ML-r²SCAN predicts that Ti₂WIn in P4/mmm, tetragonal has a C33 of 206 GPa.

ML-HSE06 gives BeAlCrSe₄ in Imma, orthorhombic an estimated minimum direct band gap of 1.83 eV.